Output of a DFT surrogate for known or invented materials (not calculations)

[ML-r2SCAN meta-GGA] AuAg₄Mg in C2/m: estimated energy gap including spin-orbit interaction = 0.00 eV
[ML-HSE06 hybrid DFT] Li₂Na₃IO₆ in C2/m: estimated energy gap including spin-orbit interaction = 4.29 eV
[ML-HSE06 hybrid DFT] MgPb₂LiO₆ in P1: estimated energy gap including spin-orbit interaction = 1.56 eV
[ML-r2SCAN meta-GGA] Ga₂Y₂IrCa in P4/mmm: estimated energy gap including spin-orbit interaction = 0.00 eV
[ML-HSE06 hybrid DFT] Zr5Sn2AsP2Se4 in I4/mmm: estimated energy gap including spin-orbit interaction = 0.00 eV
[ML-r2SCAN meta-GGA] ordered YGaGe₀.₅Si₀.₅ in Amm2: estimated energy gap including spin-orbit interaction = 0.00 eV
[ML-HSE06 hybrid DFT] ZnMg₂O₃ in Cc: estimated energy gap including spin-orbit interaction = 4.17 eV
[ML-HSE06 hybrid DFT] NaIBr₄ in C2/c: estimated energy gap including spin-orbit interaction = 2.61 eV